Surrogate-model predictions

formula & theory & remark & work of separation [J/m²] \\
\hline
film of YH2(110) (Fm-3m) on Cd(10-10) (P63/mmc) & ML-r²SCAN+rVV10 & - & 1.41 \\
film of WN(0001) (P-6m2) on VH2(111) (Fm-3m) & ML-r²SCAN+rVV10 & - & 5.44 \\
film of NbSi2(10-11) (P6222) on Co(100) (Fm-3m) & ML-r²SCAN+rVV10 & - & 4.84 \\
film of ScAl3(110) (Pm-3m) on Rb2O(111) (Fm-3m) & ML-r²SCAN+rVV10 & this method failed a lab check: work of separation & 1.07 \\
film of MgAu(100) (Pm-3m) on RbLuO2(10-14) (R-3m) & ML-r²SCAN+rVV10 & this method failed a lab check: work of separation & 0.84 \\
film of ZrW2(111) (Fd-3m) on TmTl(111) (Pm-3m) & ML-r²SCAN+rVV10 & - & 3.8 \\
film of LaPd3(110) (Pm-3m) on SrSnO3(001) (Pnma) & ML-r²SCAN+rVV10 & this method failed a lab check: work of separation & 2.45 \\
film of La2Zr2O7(110) (Fd-3m) on ZnS(110) (F-43m) & ML-r²SCAN+rVV10 & - & 0.78 \\
film of CrB4(101) (Pnnm) on MoO3(100) (Pnma) & ML-r²SCAN+rVV10 & this method failed a lab check: work of separation & 1.79 \\
film of Bi(01-15) (R-3m) on Si(111) (Fd-3m) & ML-r²SCAN+rVV10 & this method failed a lab check: work of separation & 1.58 \\
TiN(001) on B-ended VB2(0001) (aluminium diboride structure) & ML-r²SCAN+rVV10 & this method has passed no lab check, and failed one on pairs that react & 2.61 \\
film of Cu3Au(111) on TiAl-ended Ti3AlN(111) & ML-r²SCAN+rVV10 & this method has passed no lab check, and failed one on pairs that react & 3.56 \\
Fm-3m SrF2(111) on Pm-3m BaSnO3(100) & ML-r²SCAN+rVV10 & - & 0.61 \\
Pnma TiB(101) on Pnma GeSe(100) & ML-r²SCAN+rVV10 & this method failed a lab check: work of separation & 3.09 \\
film of HfS2(0001) (P-3m1) on GaSe(0001) (P-6m2) & ML-r²SCAN+rVV10 & - & 0.29 \\
P-31c Ti6O(10-10) on P63mc GaN(10-10) & ML-r²SCAN+rVV10 & this method failed a lab check: work of separation & 3.61 \\
Pm-3m MgAg(110) on Pnma Cr3C2(001) & ML-r²SCAN+rVV10 & - & 2.78 \\
film of RbCl(100) (Fm-3m) on TaON(11-1) (P21/c) & ML-r²SCAN+rVV10 & - & 0.44 \\
film of NbTe4(110) (P4/mcc) on Al(100) (Fm-3m) & ML-r²SCAN+rVV10 & - & 0.73 \\
film of Ti2AlC(0001) (P63/mmc) on BaCu2S2(101) (Pnma) & ML-r²SCAN+rVV10 & this method failed a lab check: work of separation & 2.83 \\
film of V3B2(201) (P4/mbm) on ScPd3(100) (Pm-3m) & ML-r²SCAN+rVV10 & - & 3.89 \\
film of Rh(111) on ZnF2(100) & ML-r²SCAN+rVV10 & this method has passed no lab check, and failed one on pairs that react & 0.64 \\
film of ScTe(10-11) (P63/mmc) on NiB(010) (Cmcm) & ML-r²SCAN+rVV10 & - & 2.3 \\
film of YB4(110) (P4/mbm) on Au(100) (Fm-3m) & ML-r²SCAN+rVV10 & - & 3.1 \\